* ScCr$_3$Co$_5$F$_3$ [C2/c]: ML-r2SCAN plasma frequency ω$_p$ 1.6 eV